Source of all values: a machine-learned model estimating the named method's output, not calculations or measurements. Some random noise has been added.

This section concerns Al (111) on C49-structured HfSi₂ (111) with O impurities at 8.8e14 cm⁻² between them (remark: this method has passed no lab check, and failed one on pairs that react), whose relaxed work of separation in ML-predicted r2SCAN+rVV10 is about 1.4 J m⁻².
ML-predicted DFT (r2SCAN) separation energy per unit area (after relaxation, impurity kept on the side that minimizes the energy) for an overlayer of NiAl (110) on WSi-terminated W5Si3-structured W₅Si₃ (110) with Cr at an areal density of 3.0 nm^-2 at the buried interface (remark: not checked against measurements): 2.7 J m⁻².
Turning to the Mo (110)-on-CrB-structured NbB (010) interface carrying an amount of Cl equivalent to 0.83 ML (remark: not checked against measurements), the ML-predicted DFT (r2SCAN) relaxed work of separation (impurity left on the energetically preferred surface) amounts to 1.51 J m⁻².
ML-predicted DFT (r2SCAN) predicts the relaxed work of adhesion for the Ir (001)/ZrO₂ (1̄11) (baddeleyite type) stack with H at a dose of 1.0e15 cm^-2 between the layers (remark: not checked against measurements) to be 0.1 J m⁻².
What does ML-predicted DFT (r2SCAN) give for the interfacial work of separation (both surfaces relaxed, impurity retained by the one that binds it more strongly) of the Au (001)/anti-CdI2-structured Nb₂C (011̄2) stack with an amount of O equivalent to 1/3 ML between the layers (remark: not checked against measurements)? 1.1 J m⁻².
Evaluating the relaxed work of adhesion for TiO₂ (110) (rutile type) covered first with 3.9 atoms/nm² of S and then with Rh (111) (remark: not checked against measurements) with ML-predicted DFT (r2SCAN) gives 0.17 J m⁻².
With exchange and correlation described by ML-predicted DFT (r2SCAN), the relaxed work of adhesion for the Bi (0001)/B-terminated aluminium diboride-structured HfB₂ (0001) interface after the addition of 4.5 atoms of N per square nanometre (remark: not checked against measurements) is 0.36 J m⁻².
With ML-predicted r2SCAN+rVV10, the relaxed interfacial work of separation for the W (110)/rock salt-structured ZrC (110) junction incorporating F impurities at 1.4e15 cm⁻² (remark: this method has passed no lab check, and failed one on pairs that react) is about 1.4 J m⁻².
This section concerns the Cu (001)/HfO₂ (110) (polar orthorhombic hafnia type) interface with Ti at 0.42 monolayer coverage (remark: not checked against measurements), whose relaxed film-substrate work of separation in ML-predicted DFT (r2SCAN) is 2.6 J m⁻².
In this work, the impurity-modified work of separation for RuAl (110) deposited over 1/4 ML of N on ZrO₂ (111) (baddeleyite type) (remark: not checked against measurements) at the ML-predicted DFT (r2SCAN) level is 1.4 J m⁻².
With ML-predicted DFT (r2SCAN), the work of separation (relaxed, with the impurity staying on whichever surface gives the lower energy) for an overlayer of Ta (110) on In₂O₃ (110) (bixbyite type) with an amount of P equivalent to 1/4 ML at the buried interface (remark: not checked against measurements) is about 2.3 J m⁻².
If ML-predicted r2SCAN+rVV10 is used for a layer of Pd (001) on a substrate of C-terminated tungsten carbide-structured WC (0001) with 6.8e14 F atoms per square centimetre sandwiched between them (remark: this method has passed no lab check, and failed one on pairs that react), the resulting relaxed work of separation is 1.4 J m⁻².
ML-predicted r2SCAN+rVV10 | the CuAu (101)/TiSi₂ (111) (C54 type) stack with 0.60 ML of B between the layers (remark: this method has passed no lab check, and failed one on pairs that react) | separation energy per unit area (after relaxation, impurity kept on the side that minimizes the energy) | about 2.3 J m⁻²
Evaluating the relaxed adhesion energy (work per area to split the interface, minimized over which surface keeps the impurity) for Ni (111) on Pt-terminated delafossite-structured PtCoO₂ (0001) with 2.1e14 Mg atoms per square centimetre trapped beneath the film (remark: this method has passed no lab check, and failed one on pairs that react) with ML-predicted r2SCAN+rVV10 gives 4.2 J m⁻².
